Estimates from a network trained on simulations for possibly hypothetical materials (not first-principles results).

ML-r2SCAN run on Ba2 P2 Zn1 (Ibam), (010) slab, from the bulk band edges finished: VBM depth below vacuum = 2.72 eV
ML-r²SCAN+rVV10 run on Ga1 Rb1 Se2 (C2/c), (010) slab, from the bulk band edges finished: VBM depth below vacuum = 4.72 eV
ML-r2SCAN run on SnF3 (C2/c), (11-1) surface, from the bulk band edges finished: VBM depth below vacuum = 7.56 eV
ML-HSE06 run on InScSb2 (I-42d), (001) surface, from the bulk band edges finished: VBM depth below vacuum = 5.27 eV
ML-HSE06 run on Ac4 As1 Ga2 N5 (C2/c), (110) slab, from the bulk band edges finished: VBM depth below vacuum = 2.93 eV
ML-r2SCAN run on Ag1 La1 Mg1 S3 (P2_1/m), (100) slab, from the bulk band edges finished: VBM depth below vacuum = 5.69 eV
ML-HSE06 run on Rb2LiCl3 (Pnma), (210) surface, from the bulk band edges finished: VBM depth below vacuum = 7.05 eV
ML-r2SCAN run on LiCdAs (F-43m), (110) surface, from the bulk band edges finished: VBM depth below vacuum = 4.31 eV
ML-r²SCAN+rVV10 run on Cs2 In1 Sb2 (Cmcm), (010) slab, from the bulk band edges finished: VBM depth below vacuum = 2.38 eV
ML-HSE06 run on FrNiO2 (Cmce), (100) surface, from the bulk band edges finished: VBM depth below vacuum = 4.53 eV
ML-HSE06 run on Ba1 F12 Ta2 (P-1), (001) slab, from the bulk band edges finished: VBM depth below vacuum = 11.69 eV
ML-r2SCAN run on Al2 In1 N3 (Cmc2_1), (110) slab, from the bulk band edges finished: VBM depth below vacuum = 5.82 eV
ML-r2SCAN run on Ge1 Li2 O4 Sr1 (I-42m), (001) slab, from the bulk band edges finished: VBM depth below vacuum = 5.01 eV
ML-HSE06 run on Ba1 O12 Ti6 (P222), (101) slab, from the bulk band edges finished: VBM depth below vacuum = 4.05 eV
ML-HSE06 run on Sr4PdTaO8 (Cmmm), (221) surface, from the bulk band edges finished: VBM depth below vacuum = 4.99 eV
ML-r²SCAN+U run on Ba1 Co3 O6 Sr2 (Ima2), (310) slab, from the bulk band edges finished: VBM depth below vacuum = 3.85 eV